Machine-learning estimates for known or invented materials:

When CaMn4In8 in R-3m is calculated with ML-r2SCAN, the ε″ (interband, 1.5 eV) is 31.0.

We ran ML-r2SCAN on ScNbSnC in P-6m2 and found that its ε″ (interband, 1.5 eV) is 20.5.

When Mg5GaAg2Pt3 in I-43m is calculated with ML-r2SCAN, the ε″ (interband, 1.5 eV) is 19.3.

When Y3Fe7SnB in R-3m is calculated with ML-r2SCAN, the ε″ (interband, 1.5 eV) is 26.8.

When SiNb6S8 in P-3 is calculated with ML-r2SCAN, the ε″ (interband, 1.5 eV) is 13.6.

When Sc9Zn2Ga4Mo2 in C2/m is calculated with ML-r2SCAN, the ε″ (interband, 1.5 eV) is 24.8.

We ran ML-r2SCAN on CuRh2Sn2 in Pmmn and found that its ε″ (interband, 1.5 eV) is 16.5.

We ran ML-r2SCAN+rVV10 on Pd3IrGa8 in C2/m and found that its ε″ (interband, 1.5 eV) is 19.9.

When ScZrRu2 in Fm-3m is calculated with ML-r2SCAN, the ε″ (interband, 1.5 eV) is 15.4.

We ran ML-r2SCAN on ScMgRh in P-62m and found that its ε″ (interband, 1.5 eV) is 24.7.

We ran ML-r2SCAN+rVV10 on In2SbMo3Se16 in Imma and found that its ε″ (interband, 1.5 eV) is 5.42.

We ran ML-r2SCAN on Sc3CBi in Cmmm and found that its ε″ (interband, 1.5 eV) is 13.9.

We ran ML-r2SCAN on La6AuAg5 in Cmmm and found that its ε″ (interband, 1.5 eV) is 14.3.

We ran ML-r2SCAN+rVV10 on ScNi3Sb2 in C2/m and found that its ε″ (interband, 1.5 eV) is 19.5.

When Mg2Cu2Zn3 in C2/m is calculated with ML-r2SCAN, the ε″ (interband, 1.5 eV) is 23.2.

When Ti8Ag27Sn4Pd9 in Cmmm is calculated with ML-r2SCAN, the ε″ (interband, 1.5 eV) is 29.8.